# Surrogate-model predictions for possibly hypothetical materials

Q: What does ML-r2SCAN give for CaBi2F8 [I4/mmm]?
A: The m_h is 1.8 mₑ.

Q: What does ML-r2SCAN give for EuMnZnSi2O8 [P6_3/mmc]?
A: The m_h is 7 mₑ.

Q: What does ML-r2SCAN give for Rb3BS3 [R-3m]?
A: The electronic contribution to the dielectric constant from r2SCAN is 3.1.

Task: estimate the ML-r2SCAN+rVV10 with HSE06 band edges result for cubic nickel monoaluminide (110) on a cubic lanthanum hafnate (110) substrate (remark: this method failed a lab check).
Answer: n-type Schottky barrier height 2.3 eV

Q: What does ML-r2SCAN give for the (10-10) face of GaAs [P6_3mc]?
A: The ionization potential (IP) is 5.1 eV.

Q: What does ML-r2SCAN give for the (11-20) face of Nb3W2GaC4 [P6_3/mmc]?
A: The workfunction is 4.0 eV.

Task: estimate the ML-HSE06+SOC result for In0.125Al0.875As0.375P0.625/In0.125Al0.0625Ga0.8125As on GaAs(001) (remark: this method failed a lab check).
Answer: E_c(second layer) - E_c(first layer) 0.0 eV

Q: What does ML-r2SCAN+rVV10 with HSE06 band edges give for iron(110)/barium fluoride (110) (fluorite structure)?
A: The n-type Schottky barrier height is 3.0 eV.

Q: What does ML-r2SCAN+rVV10 give for SnP3I7N3F [P1]?
A: The electron band mass is 1.4 mₑ.

Task: estimate the ML-r2SCAN+rVV10 result for NaTcBr5 [C2/c].
Answer: electron band mass 3 mₑ

Task: estimate the ML-r2SCAN+rVV10 result for the trigonal magnesium chloride (0001)/chalcopyrite magnesium germanium phosphide (100) interface (remark: this method failed a lab check).
Answer: work of interfacial separation 0.1 J/m^2

Q: What does ML-r2SCAN+rVV10 give for amorphous Hf52Zr34La14 oxynitride with 14% N (remark: a learned potential made the glass)?
A: The formation energy per atom (E_form) is -3.4 eV/atom.

Q: What does ML-HSE06+SOC give for GaAs/Si0.625Ge0.25Sn0.125 on Si(001) (remark: this method failed a lab check)?
A: The E_c(second layer) - E_c(first layer) is -0.3 eV.

Task: estimate the ML-r2SCAN result for Ni21Ag7TeO44 [R32].
Answer: estimated energy gap 0.0 eV

Task: estimate the ML-r2SCAN+U and HSE06 result for ZnNi3H6Au2F12 [P-1].
Answer: static dielectric constant 5.5

Task: estimate the ML-r2SCAN+rVV10 result for the (010) surface of C22H18N4O4 [P-1].
Answer: ionization potential (IP) 5.3 eV

Task: estimate the ML-PBEsol result for Sr2LaCu3O6 [P4/mmm].
Answer: estimated energy gap 0.0 eV

Task: estimate the ML-r2SCAN result for YAg(GeO3)2 [C2/c].
Answer: optical permittivity ε_opt 3.6

Q: What does ML-r2SCAN+rVV10 give for amorphous Ge28As25Se47 (remark: a learned potential made the glass)?
A: The density is 4.5 g cm⁻³.

Task: estimate the ML-r2SCAN result for amorphous W53Fe42Al5 (remark: a learned potential made the glass).
Answer: density 14.5 g cm⁻³

Q: What does ML-r2SCAN give for the interchange of one Zn atom and one V atom in V3Zn [P4_2/n] (charge: 0)?
A: The total energy change on exchanging the positions of two nearby atoms is 0.7 eV.

Q: What does ML-r2SCAN+rVV10 give for the (1 0 0) face of Y3ScCu2Te4Se3 [P2/m]?
A: The ionization potential (IP) is 5.2 eV.

Task: estimate the ML-r2SCAN result for Na3LiCe2S6 [P1].
Answer: estimated energy gap 1.4 eV

Q: What does ML-RPBE give for the (1 1 -1) face of Sc4MgO [C2/c]?
A: The RPBE adsorption energy of C is 0.6 eV.

Q: What does ML-r2SCAN give for the (10-12) surface of K5GaSn2H12 [P63/mmc]?
A: The surface energy per unit area is 0.2 J/m^2.

Task: estimate the ML-HSE06 result for the (0001) face of BaMg2Sb2 [P-3m1] (from the bulk band edges).
Answer: ionization potential (IP) 4.2 eV

Q: What does ML-r2SCAN+rVV10 with HSE06 band edges give for a tetragonal Cu2HgGeS4(001)/trigonal calcium metaantimonate (10-12) heterostructure?
A: The E_v(film) - E_v(substrate) is 3.4 eV.

Q: What does ML-r2SCAN give for CaCuGa3 [I4mm]?
A: The ΔE_f is -0.4 eV/atom.

Q: What does ML-HSE06+SOC give for Ge/Si0.875Ge0.125 on Si(110) (remark: this method failed a lab check)?
A: The E_v(first layer) - E_v(second layer) is 1.0 eV.

Q: What does ML-HSE06+D3 give for K2SrAs2 [R-3m]?
A: The estimated energy gap is 0.7 eV.

Task: estimate the ML-r2SCAN+rVV10 with HSE06 band edges result for silver(001)/gallium oxide (010) (β-gallia structure).
Answer: n-type Schottky barrier height 1.4 eV

Q: What does ML-HSE06 with spin-orbit coupling where it matters, over all directions give for ZnInAsS [R3m] (carriers: electrons)?
A: The electron band mass is 0.11 mₑ.